| crystal | functional | remark | VBO (In0.5Ga0.5P relative to Al0.75Ga0.25P0.875Sb0.125) [eV] |
|---|---|---|---|
| InGaP (In fraction 0.5)/Al0.75Ga0.25P0.875Sb0.125 heterostructure, (001) orientation, at the in-plane lattice constant of Al0.4375Ga0.5625P | ML-HSE06+SOC | this method failed a lab check | 0.1 |